entry: Zr2GeC (space group P63/mmc) | ML-estimated lattice constant c | 14.81 Å
RT ML-estimated lattice parameter c of BaAl0.1B1.9H8 [P42/m]: 7.35 angstroms